| Compound | Symmetry | Theory | Resistivity times mean free path along worst axis [×10⁻¹⁶ Ω m²] |
|---|---|---|---|
| Mg3FeAu4 | Pmmm | ML-r²SCAN | 15.8 |